Formula & Space group & Case & Functional & Result \\
\hline
Bi$_{4}$Mg$_{4}$CaSb & P2$_{1}$/m, monoclinic & - & ML-r2SCAN+rVV10 & absorptance averaged over the solar spectrum in the opaque limit 51.4 % \\
BeNi3S4 & Pm-3n & - & ML-r2SCAN+rVV10 & atomisation energy per atom 4.39 eV per atom \\
Sr2Co3AuSn4 & P-4m2 & - & ML-r2SCAN & reflectivity for light of wavelength 450 nm 44.6 % \\
Si2Al3 & P-3m1 & - & ML-r2SCAN & absorptance averaged over the solar spectrum in the opaque limit 36.8 % \\
Fr2Tl3F5 & C2/m & - & ML-r2SCAN & VB1–VB2 splitting 0.238 eV \\
Cr$_{5}$Ac$_{2}$Sb$_{5}$ & P4/nmm, tetragonal & - & ML-r2SCAN & ε$_{1}$ at 633 nm 6.5 \\
Ga$_{8}$ZnHf$_{5}$ & I$\bar{4}$, tetragonal & - & ML-r2SCAN & v$_{F}$,rms 3.90 ×10⁵ m/s \\
InPd$_{2}$Ge & P6$_{3}$/mmc, hexagonal & - & ML-r2SCAN & minimum plasma energy ħω_p 4.70 eV \\
B$_{38}$H$_{32}$Cl$_{4}$Te$_{2}$ & P$\bar{1}$, triclinic & - & ML-r2SCAN + spin-orbit coupling & spin splitting of the valence band 0.00 meV \\
Ho3Cr2Pd3 & Cmcm & - & ML-r2SCAN & spectral width of the indefinite-permittivity range 0.000 eV \\
Sc3Mg2Ga4 & C2/m & - & ML-r2SCAN & second-order elastic constant C$_{33}$ 138 GPa \\
GaSiSe & R-3m & at 300 K & ML-r2SCAN+rVV10 & κ-weighted median phonon speed 2.46 km s⁻¹ \\
MnRh36Sn23 & R3 & - & ML-r2SCAN & absolute spin polarisation at the Fermi level 3.1 % \\
OsVSr$_{2}$O$_{6}$ & Fm$\bar{3}$m, cubic & - & ML-r2SCAN & maximum on-site magnetic moment 1.26 Bohr magnetons \\
InMg$_{4}$Sb$_{3}$ & Pmmm, orthorhombic & - & ML-r2SCAN & second-order elastic constant C$_{33}$ 75 GPa \\
InFeZnO$_{4}$ & P2$_{1}$/m, monoclinic & - & ML-r2SCAN+U+rVV10 and HSE06 & optical birefringence 0.098 \\